Surrogate-model predictions

anti-Ruddlesden–Popper Ca₄Bi₂O(001) with a cubic LuMg(100) overlayer was studied in ML-predicted r²SCAN+rVV10 (remark: this method failed a lab check: work of separation), where its separation work equals 1 J/m2.
Within ML-predicted r²SCAN+rVV10, cubic VH₂(111) with an orthorhombic Ru₅Si₃(010) overlayer is found to have a separation work of 2.91 J/m2.
Within ML-predicted r²SCAN+rVV10, cubic CuCl(110) with a tetragonal WB(001) overlayer (remark: this method failed a lab check: work of separation) is found to have a separation work of 1.42 J/m2.
Within ML-predicted r²SCAN+rVV10, fluorite-type HgF₂(110) with a cubic ZnSe(110) overlayer is found to have a separation work of 1.44 J/m2.
the LaGaO₃(010)/Li(110) interface was studied in ML-predicted r²SCAN+rVV10 (remark: this method failed a lab check: a work of adhesion's change between two substrates), where its ideal work of separation (W_sep) equals 3.24 J/m2.
Within ML-predicted r²SCAN+rVV10, wurtzite CuI(101̄0) with a rhombohedral BaGeF₆(101̄0) overlayer is found to have a separation work of 0.21 J/m2.
Within ML-predicted r²SCAN+rVV10, orthorhombic InGaN₂(010) [wurtzite (10-10)] with a cubic LaSn₃(100) overlayer (remark: this method failed a lab check: work of separation) is found to have a separation work of 1.92 J/m2.
tetragonal TaAs(101) with a fcc Pd(100) overlayer was studied in ML-predicted r²SCAN+rVV10, where its separation work equals 3.87 J/m2.
Within ML-predicted r²SCAN+rVV10, I4/mmm Th2N2Te(101) on R-3m KTbS2(0001) is found to have a separation work of 0.95 J/m2.
Mo(110) on Nb-ended Nb2AlC(0001) (211 MAX structure) was studied in ML-predicted r²SCAN+rVV10 (remark: this method has passed no lab check, and failed one on pairs that react), where its ideal work of separation (W_sep) equals 5.39 J/m2.
cubic CdSe(100) with a rhombohedral HgIn(101̄4) overlayer was studied in ML-predicted r²SCAN+rVV10 (remark: this method failed a lab check: work of separation), where its separation work equals 0.8 J/m2.
Within ML-predicted r²SCAN+rVV10, I4/mmm TaNi2(001) on P21/m MoTe2(001) is found to have a separation work of 1.7 J/m2.
hexagonal Cd(101̄0) with a body-centered tetragonal In(101) overlayer was studied in ML-predicted r²SCAN+rVV10, where its separation work equals 0.99 J/m2.
Within ML-predicted r²SCAN+rVV10, the Nb-terminated Nb₂AlC(0001)/Sr(111) interface (remark: this method has passed no lab check, and failed one on pairs that react) is found to have an ideal work of separation (W_sep) of 2.08 J/m2.
orthorhombic BaAu₂P₄(011) with a trigonal NiTe₂(0001) overlayer was studied in ML-predicted r²SCAN+rVV10 (remark: this method failed a lab check: work of separation), where its separation work equals 0.68 J/m2.
rhombohedral Ag₃AsSe₃(112̄0) with an orthorhombic V₂MoO₈(010) overlayer was studied in ML-predicted r²SCAN+rVV10, where its separation work equals 0.59 J/m2.